Learned estimates of DFT results for possibly hypothetical materials (not simulated directly).

When AuAsTe (space group Pca21) is calculated with ML-r²SCAN+rVV10 and r²SCAN, the peak electromechanical coupling k² of the shear thickness mode is 0.8 %. When Ni₃MnO₄ (space group Pmn2₁) is calculated with ML-r²SCAN+U and HSE06, the peak electromechanical coupling k² of the shear thickness mode is 15.0 %. When Mg₂Co₂OTe₃ (space group P4̄m2) is calculated with ML-r²SCAN and PBEsol+U, the peak electromechanical coupling k² of the shear thickness mode is 1.0 %. When Sr₂WO₅ (space group Pna2₁) is calculated with ML-r2SCAN, the peak electromechanical coupling k² of the shear thickness mode is 4.6 %.